{"formula": "AgInSeTe", "sg": "Cc", "xc": "ML-r2SCAN+rVV10", "hole mass [m_e]": 0.47}
{"formula": "CrFrGeSeS₃", "sg": "P2₁/m, monoclinic", "case": "(100) surface", "xc": "ML-r2SCAN", "ionization potential [eV]": 3.80}